Every entry in this file is a machine-learned estimate of what the listed functional would return, not a calculated or measured result. Some random noise has been added.

We report the estimated r2SCAN+rVV10 work of separation after relaxation for baddeleyite-structured ZrO2(001) coated with Fe(110), with Cl impurities at 5.6e14 cm⁻² at the boundary (remark: this method failed a lab check: a work of adhesion's change between two substrates) as about 0.33 J/m^2.
Note on a substitutional vanadium dopant adjacent to a tungsten interstitial defect in diamond cubic silicon (Fd-3m): binding energy E<sub>b</sub> (> 0 is attractive) for neutral pair from neutral constituents with estimated HSE06 is 1.8 eV.
For the binding energy of the complex (neutral pair from neutral constituents, positive = bound) of the N vacancy neighboring Te at the O position (V(N)–Te(O)) in sinoite (disilicon dinitride oxide), estimated HSE06 yields 1.5 eV.
Within the estimated HSE06 approximation, the total binding energy (energy released on assembling the neutral cluster from isolated neutral defects) for the PSV cluster in Si-I takes the value 4.95 eV.
With estimated HSE06, the association energy (neutral defects, energy cost of separating the pair) for the Pd-Co pair (Pd_{In}–Co_{i}) in bixbyite diindium trioxide is 0.93 eV.
The total binding energy (neutral cluster relative to all its separate neutral parts, positive if bound) for the vacancy-dopant cluster Mg3AlV in Ge, according to estimated HSE06, is 3.70 eV.
The estimated HSE06 interstitial trapping energy for a single Cr interstitial held at the Se2V complex in diamond-cubic Ge (Fd-3m) (remark: all defects neutral) is 2.1 eV.
When the (Ni<sub>Si</sub>–Sb<sub>Ge</sub>) defect complex in zinc-blende Si<sub>0.5</sub>Ge<sub>0.5</sub> (chemically ordered alloy) is treated with estimated HSE06, the binding energy (positive if they attract) (between neutral defects) is 1.5 eV.
For the pair binding energy (energy released on pairing) for neutral pair from neutral constituents for Li on Ga's site next to S on N's site in wurtzite GaN (P63mc), the estimated HSE06 value is about 4.3 eV.
Density functional theory with estimated HSE06 puts the pair binding energy for neutral defects (positive = bound) for B on Al's site next to Sr on Al's site in α-Al2O3 (R-3c) at 1.19 eV.
For a Cd-for-Ge substitution complexed with a W-for-Ge substitution in zincblende Si0.5Ge0.5 (F-43m, cubic, ordered mixed crystal), the estimated HSE06 pair binding energy (neutral defects, energy released on pairing) is about 0.38 eV.
